Approximate values: calculated results with some random noise added.

In approximate r2SCAN (VASP, cutoff ev: 450, mesh ang: 32), the GB segregation energy E_seg per defect associated with a Σ27(115) grain boundary in Co with substitutional Si at the tight site is 0.06 eV.
At the approximate r2SCAN (VASP, on a learned potential's structure, cutoff ev: 450, mesh ang: 32, semicore: True) level, the GB segregation energy E_seg per defect for a Σ9(114) grain boundary in Mo with O in hole 1 and C in hole 3 is -2.16 eV.
Using approximate LDA (VASP, on a learned potential's structure, mesh ang: 32), we find that the GB segregation energy E_seg per defect for the Ru (10-12) GB + O interstitial (site #1) is about -2.22 eV.
Approximate r2SCAN (Ansatz, on a learned potential's structure, mesh ang: 32) puts the GB segregation energy E_seg per defect for a (10-11) grain boundary in ruthenium with interstitial oxygen at both site 1 and site 2 at about -1.9 eV.
For a system consisting of a Σ5(310) grain boundary in molybdenum with one carbon atom in interstice 2 and another replacing the host atom at the spacious site, in a 2-fold supercell, the approximate r2SCAN (Ansatz, relaxing) GB segregation energy E_seg per defect is about -0.41 eV.
For reference, the approximate r2SCAN (VASP, on a learned potential's structure, cutoff ev: 450, mesh ang: 32, semicore: True) GB segregation energy E_seg per defect for a Σ3(112) GB in W with Si segregated to the large-volume substitutional site is -0.12 eV.
Estimated GB segregation energy E_seg per defect for structure II of the (100) Σ5 twist grain boundary in Mo containing a monovacancy on the tight site (approximate r2SCAN (VASP, on a learned potential's structure, coarse mesh)): about -1.78 eV.
Here the GB segregation energy E_seg per defect for a Σ5(310) tungsten grain boundary with the atom at its most crowded site removed is given by approximate HSE06 (Ansatz, on a learned potential's structure, coarse mesh) as about -3.7 eV.
Approximate r2SCAN | a Σ11(113) grain boundary in Ir with C in hole 1 | GB segregation energy E_seg per defect | -0.6 eV
Approximate r2SCAN (Ansatz, on a learned potential's structure, mesh ang: 32) | a Σ5(210) grain boundary in Mo with C for its tight atom | GB segregation energy E_seg per defect | -2.3 eV
Q: What is the approximate r2SCAN GB segregation energy E_seg per defect for a Σ13(320) CSL boundary in W with solute B placed interstitially at site no. 1? A: about -4.41 eV.
System: the Ir Σ9(221) grain boundary with a vacancy at the loose site; functional: approximate r2SCAN (Ansatz, on a learned potential's structure, mesh ang: 24); GB segregation energy E_seg per defect: about -1.84 eV.
According to approximate r2SCAN, the GB segregation energy E_seg per defect for the Cu Σ9(114) GB with interstitial C at site 1 equals about 0.1 eV.
Approximate r2SCAN (Ansatz, on a learned potential's structure, mesh ang: 32) | the Ir Σ7(123) GB with S substituted at its most crowded site | GB segregation energy E_seg per defect | -0.53 eV
When a Σ = 3 (111) boundary in iridium with one P_Ir per 3× cell at the site of large free volume is treated with approximate r2SCAN, the GB segregation energy E_seg per defect is -0.41 eV.
Note on a Ru (10-13) GB with C segregated to interstitial site 1 and O to interstitial site 2: GB segregation energy E_seg per defect with approximate LDA (VASP, on a learned potential's structure, mesh ang: 32) is -0.7 eV.
